Estimates for ideal, clean interfaces

compound  theory  remark  ideal work of separation (W_sep) [J/m^2]
trigonal SrZn₂P₂(101̄1) with a tetragonal CuGaS₂(101) overlayer  ML-predicted r²SCAN+rVV10  -  0.7
Pm-3m HfIr3(100) on Fm-3m HfC(100)  ML-predicted r²SCAN+rVV10  -  3.9
hexagonal YCu₅(0001) with a hexagonal TaSi₂(0001) overlayer  ML-predicted r²SCAN+rVV10  -  4.29
tetragonal TiAl(101) with a δ-TaNi₃(010) overlayer  ML-predicted r²SCAN+rVV10  -  4.6
tetragonal BaTiO₃(210) with an orthorhombic SnS(100) overlayer  ML-predicted r²SCAN+rVV10  -  0.8
F-43m ScNiSb(110) on Fm-3m RbF(100)  ML-predicted r²SCAN+rVV10  -  0.61
Cmcm HfGe2(010) on I4/mcm Zr2Si(101)  ML-predicted r²SCAN+rVV10  -  3.06
trigonal Si₃N₄(101̄0) with a MgCu2-type YPt₂(110) overlayer  ML-predicted r²SCAN+rVV10  this method failed a lab check: work of separation  3.45
cubic GaAs(110) with a cubic ScPt₃(111) overlayer  ML-predicted r²SCAN+rVV10  this method failed a lab check: work of separation  2.13
B32 LiGa(111) with a hexagonal Nb₂GaC(0001) overlayer  ML-predicted r²SCAN+rVV10  -  2.28
P42/nmc ZrO2(100) on Pmc21 AlGaN2(100) [wurtzite (11-20)]  ML-predicted r²SCAN+rVV10  -  2.11
orthorhombic RuB₂(001) with a hexagonal Mg(101̄1) overlayer  ML-predicted r²SCAN+rVV10  -  3.19
tetragonal Mo₂B(101) with a hexagonal ZrNi₃(0001) overlayer  ML-predicted r²SCAN+rVV10  -  4.47
orthorhombic Sr₂Nb₂O₇(010) with a defect chalcopyrite ZnAl₂Te₄(100) overlayer  ML-predicted r²SCAN+rVV10  -  0.19
cubic ScAuSn(110) with a tetragonal CuInS₂(110) overlayer  ML-predicted r²SCAN+rVV10  -  1.5
hexagonal MoP(101̄0) with an orthorhombic CaTi₂O₄(001) overlayer  ML-predicted r²SCAN+rVV10  -  1.93
P63/mmc Ho(0001) on Cmcm YSi(001)  ML-predicted r²SCAN+rVV10  -  2.3
I4/mmm TaNi2(110) on R-3m La2GeI2(0001)  ML-predicted r²SCAN+rVV10  this method failed a lab check: work of separation  0.69
rhombohedral PdCoO₂(0001) with a cubic LuRh₂(111) overlayer  ML-predicted r²SCAN+rVV10  -  4.77
orthorhombic Sb₂S₃(100) with a cubic Rb₃AuO(110) overlayer  ML-predicted r²SCAN+rVV10  -  0.57
tetragonal Cu₂CdSnS₄(001) with a cubic LiCl(100) overlayer  ML-predicted r²SCAN+rVV10  -  0.26
anti-ThCr2Si2-type Gd₂BiO₂(101) with a tetragonal TiGa₃(001) overlayer  ML-predicted r²SCAN+rVV10  -  1.68
orthorhombic Ru₂Si(001) with a cubic ZrMo₂(100) overlayer  ML-predicted r²SCAN+rVV10  -  4.93
t-ZrO₂(100) with a H-phase Ti₂AlN(0001) overlayer  ML-predicted r²SCAN+rVV10  this method failed a lab check: work of separation  2.57